Machine-learning estimates, not calculations

* hexagonal La2O3 (space group P-3m1), Sc on La's site next to a vacancy of La: estimated HSE06 binding energy of the complex for (Sc_La–V_La)³⁻ formed from Sc_La⁰ + V_La³⁻ (positive = bound) 0.2 eV
* c-In₂O₃, C dopant on an O site next to interstitial Cr (C_O–Crᵢ): ML-predicted HSE06 binding energy of the complex for (C_O–Crᵢ)⁴⁺ formed from C_O²⁺ + Crᵢ²⁺ (positive = bound) 0.29 eV
* ordered Si₀.₅Ge₀.₅ (space group F-43m), Alᵢ diffusion, ordered zinc-blende, charge state +3: ML-predicted HSE06 migration barrier 1.12 eV
* SiC (space group P6₃mc), vacancy-assisted diffusion of substitutional F on C sites, 4H, charge state -1: ML-predicted r2SCAN migration barrier 3.78 eV
* ferroelectric orthorhombic HfO₂, Nb dopant on a Hf site next to interstitial F (Nb_Hf–Fᵢ): estimated HSE06 (remark: shallow levels aren't counted) (4-/5-) thermodynamic transition level above the valence band edge 5.92 eV
* wurtzite AlN, Be dopant on an Al site next to a Te dopant on a N site (BeAl–TeN): estimated HSE06 (remark: shallow levels aren't counted) (1+/0) thermodynamic transition level above the valence band edge 1.41 eV
* rhombohedral LaAlO₃ (space group R-3c), N dopant on an O site next to a Ta dopant on a La site (NO–TaLa): estimated HSE06 binding energy of the complex for neutral defects (positive = bound) 3.25 eV
* beta-Ga₂O₃ (space group C2/m), Sc dopant on a Ga site next to the O vacancy (ScGa–VO): ML-predicted HSE06 binding energy of the complex for neutral defects (positive = bound) -0.17 eV
* diamond cubic Si (space group Fd-3m), substitutional C impurity next to a substitutional Sc impurity (CSi–ScSi): ML-estimated HSE06 binding energy of the complex for (C_Si–Sc_Si)⁰ formed from C_Si⁰ + Sc_Si⁰ (positive = bound) 0.91 eV
* ZB GaAs, Mn dopant on a Ga site next to a Te dopant on an As site (MnGa–TeAs): ML-estimated HSE06 (remark: shallow levels aren't counted) (1+/0) thermodynamic transition level above the valence band edge 0.09 eV
* Y3Al5O12 (space group Ia-3d), Ru migration by the interstitial mechanism, garnet, charge +4: surrogate HSE06 migration barrier 1.51 eV
* 2H-MoS₂, Nb dopant on a Mo site next to a Si dopant on a Mo site (NbMo–SiMo): ML-predicted HSE06 (remark: shallow levels aren't counted) (2-/3-) thermodynamic transition level above the valence band edge 1.26 eV
* α-quartz SiO2 (space group P3221), Fe on Si's site next to interstitial Cu: ML-HSE06 binding energy of the complex for (Fe_Si–Cuᵢ)⁰ formed from Fe_Si¹⁻ + Cuᵢ¹⁺ (positive = bound) 1.55 eV
* corundum (Al₂O₃), Ga dopant on an O site next to a Ti dopant on an Al site (GaO–TiAl): estimated HSE06 (remark: shallow levels aren't counted) (0/1-) thermodynamic transition level above the valence band edge 4.95 eV
* monoclinic ZrO₂, interstitial Co next to interstitial Ni (Coᵢ–Niᵢ): estimated HSE06 binding energy of the complex for Fermi level at the host's own trapped hole's level (positive = bound) -1.6 eV
* HfZrO4 (space group Pc), Ga on O's site next to interstitial Na, an ordered alloy: surrogate HSE06 binding energy of the complex for Fermi level at the host's own trapped hole's level (positive = bound) -0.4 eV